Crystal & Space group & System & Theory & Remark & Result \\
\hline
Sc4Ga2O9 & P21/c & - & ML-r²SCAN & - & electronic permittivity by r2SCAN 3.95 \\
SbH3SO4Cl6 & P-1 & - & ML-r2SCAN+rVV10 & - & mean electron effective mass 2.24 m_e \\
Sc3MgAs4 & R-3m & (10-14) slab & ML-r²SCAN & - & work function 4.85 eV \\
amorphous Si20As34Se46 & - & - & ML-r²SCAN & a learned potential made the glass & static dielectric constant 8.1 \\
TlAgO2 & R-3m & diffusion of interstitial O, path: the easiest & ML-r2SCAN on a learned potential's paths & - & migration barrier 0.83 eV \\
monolayer ZrSe3 on graphite & - & - & ML-r2SCAN+rVV10 & - & unrelaxed work of separation 0.30 J/m² \\
Zr2MnAlH5 & P2/m & - & ML-r²SCAN & - & formation energy -0.40 eV/atom \\
Cu3Au(111) deposited on Y2O3(110) & - & - & ML-r2SCAN+rVV10 with HSE06 band edges & - & electron barrier 2.62 eV \\
SrSb2S4 & Cmcm & - & ML-r2SCAN+rVV10 & - & predicted band gap 0.38 eV \\
AcSeBr & P-4 & - & ML-r2SCAN+rVV10 & - & hole mass 1.13 m_e \\
amorphous Ge32Sb21Se47 & - & - & ML-r2SCAN+rVV10 & a learned potential made the glass & Young's modulus 26.8 GPa \\
Rh2OS2 & C2/m & (100) slab & ML-r2SCAN+D4 & - & ionization energy 5.72 eV \\